Crystal; Symmetry; Method; Electron effective mass [mₑ]
Cs2Pd(CN)4Br2; C2/c; ML-r²SCAN; 4.9